Estimates for ideal, clean interfaces

orthorhombic TaB(111)/hexagonal Sr(0001) interface; ML-predicted r2SCAN+rVV10; work of separation: 2.1 J/m²
orthorhombic Pd7Se4(110)/hexagonal LaCu2(10-11) interface; ML-predicted r2SCAN+rVV10; work of separation: 2.6 J/m²
I-42d SiO2(110) on Ibam SiS2(110); ML-predicted r2SCAN+rVV10; work of separation: 0.4 J/m²
cubic NbIr3(100)/monoclinic Pt5Se4(001) interface; ML-predicted r2SCAN+rVV10; work of separation: 3 J/m²